YIrSb (yttrium iridium antimonide) (I-42m, no. 121) by ML-r2SCAN => energy of formation -0.99 eV/atom
In0.0625Al0.9375As/GaAs0.25Sb0.75 on InP(001) by ML-HSE06 + SOC (remark: this method failed a lab check) => electron barrier from the first layer into the second 0.02 eV
yttrium(0001) bonded to iridium oxide (101) (rutile structure) by ML-r2SCAN+rVV10 (remark: this method failed a lab check) => work of separation 5.60 J/m²
non-crystalline silicon boron zinc oxide (B/(Si+B+Zn) = 0.35, Zn/(Si+B+Zn) = 0.16) by ML-r2SCAN+rVV10 (remark: a learned potential made the glass) => Young's modulus 47.3 GPa
Fm-3m Ag(111) on Cmc21 Zn2PN3(100) by ML-r2SCAN+rVV10 with HSE06 band edges (remark: this method failed a lab check) => electron barrier 2.37 eV
PbZrO3 (Amm2) by ML-r2SCANh => electronic permittivity 5.26
BaRhAs (barium rhodium arsenide) (P2₁3, no. 198), paired As-on-Rh and Rh-on-As antisites, charge: 0 by ML-r2SCAN+rVV10 => energy to exchange two nearby atoms 2.54 eV
crystalline HfTiN₂ electrode on amorphous zirconia by ML-r2SCAN (remark: a learned potential made the glass) => unrelaxed work of separation 2.58 J/m²
hafnium dodecaboride (110)/lanthanum yttrium oxide (110) stack by ML-r2SCAN+rVV10 with HSE06 band edges (remark: this method failed a lab check) => electron barrier 2.72 eV
amorphous Ge39Al13S48 by ML-r2SCAN+D3 (remark: a learned potential made the glass) => predicted gap without tail states 1.77 eV
Zr5Si3 on ZnO(000-1) by ML-r2SCAN with HSE06 band edges (remark: this method failed a lab check) => electron barrier 0.09 eV
non-crystalline tin hafnium indium zinc oxide (Hf/(Sn+Hf+In+Zn) = 0.2, In/(Sn+Hf+In+Zn) = 0.19, Zn/(Sn+Hf+In+Zn) = 0.18) by ML-r2SCAN (remark: a learned potential made the glass) => static dielectric constant 15.9
TaSi3 on amorphous SiO2 by ML-r2SCAN (remark: a learned potential made the glass) => unrelaxed work of separation 0.55 J/m²
Sr₄Y₆WO₁₆ (strontium yttrium tungsten oxide) (I-43m, no. 217), neutral V_O, oxygen-rich environment by ML-r2SCAN => defect formation energy 6.23 eV
P42/mnm MnF2(100) on I-42d ZnSiAs2(101) by ML-r2SCAN+rVV10 with HSE06 band edges => valence offset (film less substrate) -2.06 eV
crystalline IrNb electrode on amorphous hafnium oxide by ML-r2SCAN (remark: a learned potential made the glass; this method failed a lab check) => effective work function 4.19 eV
ordered Ga₀.₇₅In₀.₂₅N (Pm, no. 6), T = 300 K by ML-r2SCAN => isotopically pure lattice thermal conductivity 96 W/(m K)
zirconium dihydride (101)/tantalum(110) by ML-r2SCAN+rVV10 (remark: this method failed a lab check) => work of separation 3.42 J/m²
In₂Se₂S(010) (Imm2, no. 44), from the bulk band edges by ML-r2SCAN+rVV10 => ionization energy 6.28 eV
Nb₃V₃Bi₂O₁₈ (niobium vanadium bismuth oxide) (P2/c, no. 13), (001) face by ML-r2SCAN => adsorption energy of H by r2SCAN -0.41 eV
Ti₇SiO₁₆ (Immm, no. 71), temperature: 300 by ML-r2SCAN => mean lattice thermal conductivity with one isotope of each element at 300 K by the Boltzmann equation in r2SCAN 4.6 W/(m K)
Cu2HgSiTe3Se (Cm), Sb on Se's site by ML-r2SCAN+rVV10 with HSE06 band edges (remark: further charges may be stable) => transition level above valence band (+1/0) 0.07 eV
MgSiP₂ (I-42d, no. 122), diffusion of interstitial Mg, ion charge: 2, path: the easiest by ML-r2SCAN on a learned potential's paths => migration barrier 0.31 eV
Fm-3m BaF2(111) on R-3m Ca2PI(10-11) by ML-r2SCAN+rVV10 (remark: this method failed a lab check) => work of separation 0.48 J/m²